Wherever a method is named below, the value is a machine-learned estimate of what it would give, not a calculation or measurement. Some random noise has been added.

For reference, the ML-predicted r²SCAN interfacial segregation energy for the Ge_Si substitutional defect placed at the Zr2Ag (relaxed from COD 1509570)-on-Si(001) interface (remark: an idealized interface) is -0.11 eV.
For an interface between Au and Si(111) containing substitutional S on the Si site (remark: an idealized interface), ML-predicted r²SCAN gives the interface segregation energy (referenced to the dopant inside the semiconductor, negative if the best interface site attracts it) as -2.1 eV.
Estimated segregation energy for Mg on a host lattice site sitting between the NbB (relaxed from COD 1511254) film and the Si(001) surface (remark: an idealized interface) (ML-predicted r²SCAN): -3.0 eV.
With the ML-predicted r²SCAN functional, the dopant segregation energy (best interface site relative to the semiconductor interior, negative if the interface is preferred) for substitutional S on the Ge site at the interface of Pd2Ge on Ge(111) (remark: an idealized interface) works out to -1.84 eV.
Checked the ML-predicted r²SCAN segregation energy (energy change on moving the dopant from inside the semiconductor to its most stable interface site) for the Hf5Sn3/SiGe(001) heterointerface hosting Mg occupying one Si site (remark: an idealized interface) and got -3.0 eV.
Result for the VSi2/Ge(001) interface with an extra Na atom between lattice sites (remark: an idealized interface), ML-predicted r²SCAN level, segregation energy (negative when the best interface site is more stable than a site inside the semiconductor): -1.6 eV.
The ML-predicted r²SCAN data give the segregation energy (dopant energy at the best interface site minus that inside the semiconductor) for the Pt2Si/Si(111) heterointerface hosting a single Sb atom replacing Si (remark: an idealized interface) as about -1.10 eV.
For the segregation energy (final minus initial energy as the dopant leaves the semiconductor interior for the best interface site) for the B_i defect located at the Si(111)/ZrPt3 (relaxed from COD 1522858) boundary (remark: an idealized interface), the ML-predicted r²SCAN value is -2.9 eV.
Method: ML-predicted r²SCAN; property: energy of segregation (dopant at the optimal interface site minus dopant in the semiconductor); structure: a single Na interstitial placed at the Pt3Sn (relaxed from COD 1523555)-on-Si(001) interface (remark: an idealized interface); value: about -2.5 eV.
ML-predicted r²SCAN | the C interstitial at the TiSi2 (C54)/SiGe(110) interface (remark: an idealized interface) | segregation energy (final minus initial energy as the dopant leaves the semiconductor interior for the best interface site) | about -2.6 eV
Note that the ML-predicted r²SCAN best-site segregation energy for interstitial Cu sitting between the Ta2Co film and the Si(001) surface (remark: an idealized interface) is about -1.7 eV.
The ML-predicted r²SCAN interface segregation energy (lowest-energy interface site minus semiconductor bulk site) for a single As atom replacing Si at the interface of Ti3Sb on Si(001) (remark: an idealized interface) is -1.47 eV.
The ML-predicted r²SCAN prediction for the best-site segregation energy of Pd on Ge(001) with C at a site normally held by Ge at the interface (remark: an idealized interface) is about -0.4 eV.
The ML-predicted r²SCAN prediction for the interface segregation energy of an interface between VSi2 and SiGe(001) containing H at an interstitial site (remark: an idealized interface) is -1.7 eV.
The dopant segregation energy (positive if the dopant prefers the semiconductor interior to every interface site) that ML-predicted r²SCAN assigns to the P_Si substitutional defect at the PdGe (MnP type)/Si(111) interface (remark: an idealized interface) is -0.8 eV.
This section concerns a substitutional P atom at the interface that Si(001) forms with TiSe (remark: an idealized interface), whose segregation energy (dopant energy at the best interface site minus that inside the semiconductor) in ML-predicted r²SCAN is -1.72 eV.
The entry for Sn on SiGe(110) with one P atom in place of a host Si atom at the interface (remark: an idealized interface) records the ML-predicted r²SCAN interface segregation energy as -0.9 eV.
